compound, theory, remark, work of interfacial separation [J m⁻²]
P63/mmc WSe2(0001) on C2221 Y3TaO7(010), ML-r2SCAN+rVV10, this method failed a lab check, 0.39
P63/mmc Mg(0001) on Fm-3m YN(100), ML-r2SCAN+rVV10, this method failed a lab check, 0.94
P63mc CdBr2(0001) [4H polytype] on Cmcm CaSO4(100), ML-r2SCAN+rVV10, this method failed a lab check, 0.20
TiIr3(100) on a Th2N2Te(102) substrate, ML-r2SCAN+rVV10, this method failed a lab check, 2.20
InSbS3(001) on a MgAs4(101) substrate, ML-r2SCAN+rVV10, this method failed a lab check, 0.43
IrGe(011) on a NbIr(110) substrate, ML-r2SCAN+rVV10, this method failed a lab check, 3.93
Zr3Te(110) on an YScTe3(001) (Pnma) substrate, ML-r2SCAN+rVV10, this method failed a lab check, 2.02
MgWO4(110) on a Ga2AsP(100) [zincblende (110)] substrate, ML-r2SCAN+rVV10, this method failed a lab check, 0.52